# Estimates from a network trained on simulations (not calculations)

Fe2Ni6Ge3B2Rh2 (P63/mmc) was studied in ML-r2SCAN, where its spectral extent of optical hyperbolicity equals 0.000 eV.
Sc2Ni5GeB2 (P4/mbm) was studied in ML-r2SCAN, where its spectral extent of optical hyperbolicity equals 0.000 eV.
Within ML-r2SCAN, Co3O (P63/mmc) is found to have a spectral extent of optical hyperbolicity of 0.000 eV.
Within ML-r2SCAN, Ce$_{4}$Sr (I4$_{1}$/amd) is found to have a spectral extent of optical hyperbolicity of 0.000 eV.
Pa12Ga2CuIr2Pt (P4mm) was studied in ML-r2SCAN, where its spectral extent of optical hyperbolicity equals 0.000 eV.
Within ML-r2SCAN, Sb$_{4}$Ni$_{2}$Ag$_{5}$ (P2/m) is found to have a spectral extent of optical hyperbolicity of 0.000 eV.
Within ML-r2SCAN+rVV10, InSnAsSe (R3m) is found to have a spectral extent of optical hyperbolicity of 0.000 eV.
Y3Mg3SnAuZn (P-6) was studied in ML-r2SCAN, where its spectral extent of optical hyperbolicity equals 0.000 eV.
Ni$_{2}$Be$_{3}$Si (P-3m1) was studied in ML-r2SCAN, where its spectral extent of optical hyperbolicity equals 0.000 eV.
Within ML-r2SCAN, AgBiRh (P2$_{1}$) is found to have a spectral extent of optical hyperbolicity of 0.000 eV.
ZrZn$_{5}$ (P6/mmm) was studied in ML-r2SCAN, where its spectral extent of optical hyperbolicity equals 0.000 eV.
Al3In4Ge3MoRh3 (P63mc) was studied in ML-r2SCAN, where its spectral extent of optical hyperbolicity equals 0.000 eV.